At the ML-r²SCAN+U level, tetragonal Ba2VNpO6 (space group P-42m) shows an energy difference from the first conduction band to the next with the same spin of 0.08 eV.